# Output of a DFT surrogate for possibly hypothetical materials

When Sn-site Al in O4SnSr2 (Cmce, #64) is calculated with ML-r2SCAN with HSE06 band edges (remark: further charges may be stable), the (0/−) defect level above the top of the valence band is 1.44 eV. When Al on Sn's site in MgBeSn2P4 (I-4) is calculated with ML-r2SCAN with HSE06 band edges (remark: further charges may be stable), the (0/−) defect level above the top of the valence band is 0.05 eV.